Estimates for ideal, clean interfaces

β-Mo2N (100) covered by cubic Fe (100) | surrogate r²SCAN+rVV10 | work of separation W_sep: 3.84 J/m²
Pm-3m VTc(111) on R-3m Bi2Se3(0001) | surrogate r²SCAN+rVV10 (remark: this method failed a lab check: work of separation) | work of separation W_sep: 2.2 J/m²
Pnma PtSi(011) on P4/mmm CoPt(100) | surrogate r²SCAN+rVV10 | work of separation W_sep: 3.43 J/m²
Fm-3m ZrC(100) on Pnma MoGe2(001) | surrogate r²SCAN+rVV10 | work of separation W_sep: 2.64 J/m²
Pb(001) on B-ended AlB2(0001) (aluminium diboride structure) | surrogate r²SCAN+rVV10 (remark: this method has passed no lab check, and failed one on pairs that react) | work of separation W_sep: 1.25 J/m²
orthorhombic Sb2Se3 (101) covered by D03 Fe3Al (100) | surrogate r²SCAN+rVV10 (remark: this method failed a lab check: work of separation) | work of separation W_sep: 2.36 J/m²
cubic Mo3Ge (100) covered by hexagonal Nb2AlC (0001) | surrogate r²SCAN+rVV10 | work of separation W_sep: 4.55 J/m²
rock-salt NaI (110) covered by tetragonal CdZnTe2 (112) [zincblende (110)] | surrogate r²SCAN+rVV10 | work of separation W_sep: 0.48 J/m²
MoSi2-type TaNi2 (001) covered by bcc W (110) | surrogate r²SCAN+rVV10 | work of separation W_sep: 5.01 J/m²
tetragonal CdAs2 (100) covered by fcc Th (111) | surrogate r²SCAN+rVV10 (remark: this method failed a lab check: work of separation) | work of separation W_sep: 1.92 J/m²
cubic LaRu2 (100) covered by cubic LuRh2 (110) | surrogate r²SCAN+rVV10 | work of separation W_sep: 3.82 J/m²
Pa-3 PdSb2(111) on P4/mmm CoPt(101) | surrogate r²SCAN+rVV10 | work of separation W_sep: 2.48 J/m²
bcc Mo (110) covered by cubic HfRu (110) | surrogate r²SCAN+rVV10 | work of separation W_sep: 5.69 J/m²
cubic TlBr (110) covered by tetragonal MnAl (001) | surrogate r²SCAN+rVV10 (remark: this method failed a lab check: work of separation) | work of separation W_sep: 0.87 J/m²
P4/nmm Ta2Se(001) on Pm-3m VTc(100) | surrogate r²SCAN+rVV10 | work of separation W_sep: 2.04 J/m²
Pnma Ni2Ge(101) on Fm-3m ScS(100) | surrogate r²SCAN+rVV10 | work of separation W_sep: 1.89 J/m²
I4/mcm Ba3SiO5(001) on Fm-3m Cs2PbCl6(100) | surrogate r²SCAN+rVV10 | work of separation W_sep: 0.42 J/m²
C15 MgCu2 (111) covered by hexagonal V2AlC (0001) | surrogate r²SCAN+rVV10 | work of separation W_sep: 4.46 J/m²
TaN (11-20) (P-62m) covered by cubic YP (100) | surrogate r²SCAN+rVV10 | work of separation W_sep: 1.15 J/m²
P-3m1 NiTe2(0001) on I4/mmm MoSi2(101) | surrogate r²SCAN+rVV10 | work of separation W_sep: 1.17 J/m²
P4/mmm CoPt(100) on P4/mbm YB4(110) | surrogate r²SCAN+rVV10 | work of separation W_sep: 4.16 J/m²
R-3m Tl2O(0001) on Fm-3m PbTe(100) | surrogate r²SCAN+rVV10 | work of separation W_sep: 0.4 J/m²
P4/mmm TiAl(101) on Pna21 CdP2(010) | surrogate r²SCAN+rVV10 (remark: this method failed a lab check: work of separation) | work of separation W_sep: 1.79 J/m²
R-3m KPrO2(10-14) on R3c LiTaO3(11-20) | surrogate r²SCAN+rVV10 | work of separation W_sep: 1.06 J/m²
La (111) on OsB2 (110) (ruthenium diboride structure) | surrogate r²SCAN+rVV10 (remark: this method has passed no lab check, and failed one on pairs that react) | work of separation W_sep: 3.28 J/m²
hexagonal K3P (0001) covered by hexagonal InGaO3 (0001) | surrogate r²SCAN+rVV10 | work of separation W_sep: 1.02 J/m²
R32 Ni3S2(21-31) on Pn-3m SiC2N4(111) | surrogate r²SCAN+rVV10 (remark: this method failed a lab check: work of separation) | work of separation W_sep: 0.64 J/m²
GaSe (0001) (P63/mmc) covered by cubic AuZn (111) | surrogate r²SCAN+rVV10 (remark: this method failed a lab check: work of separation) | work of separation W_sep: 0.46 J/m²
R-3m BaTiF6(10-10) on R-3c IrF3(10-14) | surrogate r²SCAN+rVV10 | work of separation W_sep: 1.12 J/m²
Pnma Ir3Si4(100) on P-4m2 AlGaAs2(001) [zincblende (100)] | surrogate r²SCAN+rVV10 (remark: this method failed a lab check: work of separation) | work of separation W_sep: 1.86 J/m²
cubic Pd3Sn (110) covered by cubic Ta3Al2C (110) | surrogate r²SCAN+rVV10 | work of separation W_sep: 4.66 J/m²
Cmcm Hf3AlN(021) on C2/c Ta2O5(110) | surrogate r²SCAN+rVV10 (remark: this method failed a lab check: work of separation) | work of separation W_sep: 2.24 J/m²